Machine-learning estimates, not calculations

* 3C-SiC, N_C-K_i complex: ML-HSE06 pair binding energy at total charge +2 -0.51 eV
* hafnon, HfSiO4, interstitial O atom in the first coordination shell of Al on the Si sublattice: ML-HSE06 complex binding energy, Al_Si(-1) + O_i(-2) → Al_Si–O_i(-3) -0.69 eV
* alpha-quartz SiO2 (P3221), K_Si-Be_i complex: surrogate HSE06 binding energy associated with K_Si(-1) + Be_i(+2) → K_Si–Be_i(+1) 4.34 eV
* bixbyite Y2O3, diffusing Hf interstitials with charge +2: ML-estimated r2SCAN diffusion barrier 2.18 eV
* quartz-type GeO2, nearest-neighbor pair of a sulfur atom occupying an oxygen site and a Mg_Ge substitution: estimated HSE06 binding energy for Mg_Ge(-1) + S_O(0) → Mg_Ge–S_O(-1) 1.46 eV
* zinc-blende GaAs, 1NN complex of interstitial Li with K on the Ga sublattice: surrogate HSE06 neutral-state association energy 1.55 eV
* Sc2O3, Mn interstitial with charge 0, bixbyite: surrogate r2SCAN migration barrier 0.82 eV
* HfZrO4 (Pc), single Mg atom replacing Zr immediately neighbouring the Mn-on-Zr substitution, an ordered alloy: ML-predicted HSE06 neutral complex dissociation energy 0.83 eV
* BN (P63/mmc), Ru migration by the interstitial mechanism, hexagonal, charge +2: estimated r2SCAN migration barrier 0.78 eV
* 2H-tungsten diselenide, Li-on-W substitution neighboring the vanadium interstitial: estimated HSE06 (remark: shallow levels aren't counted) E(0/1−) - E<sub>VBM</sub> 0.61 eV
* bixbyite In2O3, nearest-neighbour configuration of Sc at a site normally held by In and a single Fe atom replacing In: surrogate HSE06 (remark: shallow levels aren't counted) ε(+1/0) measured down from the conduction band edge 1.97 eV
* rhombohedral LaAlO3, Ba substituting for La next to C on the O sublattice: ML-estimated HSE06 energy gain upon Ba_La(-1) + C_O(-2) → Ba_La–C_O(-3) -0.41 eV
* anatase TiO2 (I41/amd), B on the Ti site next to an extra, interstitial Be atom: estimated HSE06 (remark: shallow levels aren't counted) transition level below conduction band (+2/+1) 2.98 eV
* TaC (Fm-3m), Cd_C–V_C complex, rock-salt: ML-predicted r2SCAN diffusion barrier 4.17 eV
* ZrO2 (P21/c), As on the O site paired with a O vacancy, q = +1, monoclinic: ML-predicted r2SCAN migration energy 2.66 eV
* wurtzite ZnO, Li at a Zn site next to a Nb atom occupying a Zn site: ML-predicted HSE06 binding energy when E_F lies at mid-gap 1.53 eV
* SiGe, ordered as zinc blende (the real alloy is random), extra, interstitial Cr atom beside P in place of one Si atom: ML-predicted HSE06 (remark: shallow levels aren't counted) thermodynamic charge transition level (+2/+1) from the valence band 0.36 eV
* InP (F-43m), Cl migration by the vacancy mechanism, zinc-blende, on P's site, paired with a vacancy of P, charge +3: ML-predicted HSE06 migration enthalpy 2.29 eV
* diamond-cubic Ge (Fd-3m), aluminum at a germanium site paired with chlorine at a germanium site: surrogate HSE06 association energy for Al_Ge(-1) + Cl_Ge(+2) → Al_Ge–Cl_Ge(+1) 1.35 eV
* CaF2 (Fm-3m), interstitial N diffusion, fluorite-type, charge 0: ML-estimated r2SCAN migration enthalpy 0.61 eV
* ZnTe (F-43m), Mn interstitial carrying total charge +1, zinc-blende: ML-r2SCAN migration barrier 0.43 eV
* β-Si3N4 (P63/m), interstitial C next to a Na atom at an interstitial site: ML-predicted HSE06 fixed-charge binding energy (q = +1) 0.65 eV
* elemental silicon, complex formed by the vanadium interstitial and a substitutional In dopant: ML-predicted hybrid DFT (HSE06) (remark: shallow levels aren't counted) (+/0) CTL above the VBM 0.85 eV
* Si2N2O (Cmc21), single Se atom replacing O with substitutional K on the Si site as its nearest neighbour: ML-HSE06 binding energy for E_F pinned at mid-gap 1.76 eV